Surrogate-model predictions for possibly hypothetical materials

ML-r²SCAN run on W3MnB4 (space group Pmm2) finished: predicted E_gap with SO coupling = 0.00 eV